Surrogate-model predictions

Cd (0001) [P63/mmc] deposited on CaGe2O5 (10-1) [P-1] by surrogate r²SCAN+rVV10 (remark: this method failed a lab check: work of separation) → ideal work of separation 0.78 J/m^2
Ti (0001) [P63/mmc] deposited on Ag3Sn (100) [Pmmn] by surrogate r²SCAN+rVV10 → ideal work of separation 3.24 J/m^2
Cs2GeF6 (110) [Fm-3m] deposited on Cu2O (110) [Pn-3m] by surrogate r²SCAN+rVV10 → ideal work of separation 0.45 J/m^2
TaB2 (0001) [P6/mmm] deposited on NbAs (101) [I41md] by surrogate r²SCAN+rVV10 → ideal work of separation 4.21 J/m^2
K (100) [Im-3m] deposited on ZrGe2 (021) [Cmcm] by surrogate r²SCAN+rVV10 → ideal work of separation 1.05 J/m^2
I4/m Zr5Te4(110) on Pnma SrCaGe(101) by surrogate r²SCAN+rVV10 (remark: this method failed a lab check: work of separation) → ideal work of separation 0.89 J/m^2
Hf5Ge3 (0001) [P63/mcm] deposited on CoPt (100) [P4/mmm] by surrogate r²SCAN+rVV10 → ideal work of separation 4.1 J/m^2
FeRh (110) [Pm-3m] deposited on InP (110) [F-43m] by surrogate r²SCAN+rVV10 (remark: this method failed a lab check: work of separation) → ideal work of separation 2.08 J/m^2
Pm-3m YPd3(100) on P42/mnm MgSb2O6(100) by surrogate r²SCAN+rVV10 (remark: this method failed a lab check: work of separation) → ideal work of separation 2.71 J/m^2
ZrGe (010) [Pnma] deposited on Mg (0001) [P63/mmc] by surrogate r²SCAN+rVV10 → ideal work of separation 1.69 J/m^2
NiAs (10-10) [P63/mmc] deposited on C (110) [Fd-3m] by surrogate r²SCAN+rVV10 (remark: this method failed a lab check: work of separation) → ideal work of separation 2.37 J/m^2
La(111) on Si3N4(0001) (β-silicon nitride structure) by surrogate r²SCAN+rVV10 (remark: this method failed its lab check) → ideal work of separation 2.81 J/m^2